Values estimated by a neural network (not simulated directly).

Sr2Al3GaAs4Se17 [Cc] was studied in ML-r²SCAN+rVV10, where its mean electron effective mass equals 1.67 electron masses.

Within ML-r²SCAN+rVV10, TlGaAl$_{2}$S$_{5}$ (thallium gallium aluminum sulfide) [Pna2$_{1}$] is found to have a mean electron effective mass of 1.13 electron masses.